Surrogate-model predictions

According to estimated r2SCAN+rVV10, a Hf(0001) [P6<sub>3</sub>/mmc]/Bi<sub>4</sub>Se<sub>3</sub>(0001) [R-3m] stack has an ideal work of separation (W<sub>sep</sub>) of 2.99 J/m^2. At the estimated r2SCAN+rVV10 level, an AgAlSe<sub>2</sub>(101) [I-42d]/AcOCl(001) [P4/nmm] stack shows an ideal work of separation (W<sub>sep</sub>) of 0.36 J/m^2.